Estimates, from a fitted model

Columns: ML-estimated electrical resistivity [μΩ-cm]; ML-estimated Youngs modulus [GPa]; ML-estimated polycrystalline bulk modulus [GPa]
Pd0.5Au3.5, 3.8 91 177
La0.95Ge0.05 (Cmcm), 130 38.2 29.4
AlAgGe, 47 96 86
Lu2HoGe2, 80 134 82
Cu4DyGe, 38 132 112
Ni9Ge4Cl2, 71 117 125
MgW2, 33 218 181
SmIn12Ru4 (Im-3), 130 124 91
Co0.36Ni0.64Sb3, 61 117 91
V9SrRh2, 77 159 156
Fe2B3, 51 359 246
AlSm2C, 120 104 75
PdErGe, 67 140 117
FeSb, 260 144 84
Cd5Mg3Na4, 13 33.3 27.5
Rh0.78Pd0.3Ge, 100 169 162
HfTa2, 51 117 147
Sn13Ru4Ba3, 210 80 65
Ni3O, 36 173 184
GaScY (I4/mmm), 130 98 67
Zn4YSi6, 47 129 87
GdRhSi, 100 134 120
TePd2, 74 75 128
Nb11Sn8, 160 180 141